Predictions of a model fitted to DFT for possibly hypothetical materials (not first-principles results)

With ML-DFT-r2SCAN, we obtain for Sc2Al3GaTe7Se2 [No. 14] (absolute temperature 300 K) a four-phonon percentage of the total scattering rate of heat-carrying phonons of 10.5.

With ML-DFT-r2SCAN, we obtain for the zirconium sulfide Zr2S [No. 12] an interband ε_2 at 2 eV of 20.3.

Calculations on Mn4Cu5Ni6Te20 [Imma] with ML-DFT-r2SCAN yield a hyperbolic bandwidth of 0.000 eV.

With ML-DFT-r2SCAN, we obtain for SrAl2Sb2O7 [No. 148] a lattice vibrational free energy at 100 K of 68.4 meV atom⁻¹.

Calculations on the strontium calcium selenide Sr3CaSe4 [No. 65] with ML-r²SCAN+rVV10 and r²SCAN yield an infrared intensity sum of 1710 km/mol.

With ML-r²SCAN shifted to the HSE06 gap, we obtain for K2CaLaO2F5 [No. 2] an Abbe's number of 73.

With ML-DFT-r2SCAN, we obtain for the cobalt palladium silicide CoPdSi4 [No. 166] a Fermi velocity v_F (rms) of 9.0 ×10⁵ m/s.

With ML-DFT-r2SCAN, we obtain for SnIr10 [Fd-3m] a universal anisotropy index A^U of 0.167.

With ML-DFT-r2SCAN, we obtain for Dy3U2Ru4 [I4/mmm] an ε_1 at 633 nm of 2.6.

Calculations on intermetallic Pt2ZnAl [No. 123] with ML-DFT-r2SCAN yield a C44 of 88.0 GPa.

Calculations on SbPSe4 [Amm2] with ML-r²SCAN+rVV10 yield a predicted logarithmic volume derivative of the minimum direct bandgap of 2.25 eV.

Calculations on a neutral sulfur vacancy in yttrium scandium sulfide YSc4S6 [No. 63] with ML-DFT-r2SCAN yield a net moment change per monovacancy (ΔM_vac) of 0.002 μ_B.

With ML-DFT-r2SCAN, we obtain for CaRuAlMg [Pmmm] an unscreened free-carrier plasma energy ħω_p of 4.30 eV.

With ML-DFT-r2SCAN, we obtain for intermetallic CaMgPt4Ga2 [No. 166] an unscreened free-carrier plasma energy ħω_p of 5.96 eV.

Calculations on BaSrSiO4 [No. 19] with ML-DFT-r2SCAN yield an electron Fröhlich coupling constant of 2.92.

With ML-DFT-r2SCAN, we obtain for Sr4Nb2WO12 [R3m] an average ħω_LO of 64.9 meV.